FeB7O8F8 (P41212, tetragonal), (201) surface by ML-r2SCAN+D4 -> ionization energy 8.32 eV
Hf3GaN (Pnma, orthorhombic) by ML-r2SCAN -> formation energy -1.08 eV per atom
TiPtCuAu (I-4m2, tetragonal) by ML-r2SCAN -> plasma frequency 2.76 eV
Co6Ni3Ir (Pm) by ML-r2SCAN -> estimated band gap 0.00 eV
Tl3W–a-ZrO2 interface by ML-r2SCAN (remark: a learned potential made the glass) -> unrelaxed work of separation 0.44 J/m²
BeSiN2 (P-1, triclinic) by ML-G0W0 with spin-orbit coupling -> estimated band gap 7.02 eV
Ga2AlAsSe3 (Cm, monoclinic) by ML-r2SCAN+rVV10 -> shear modulus 28.5 GPa
BiNbF8 (P21/m, monoclinic) by ML-r2SCAN and r2SCAN+rVV10 -> static dielectric constant 14.6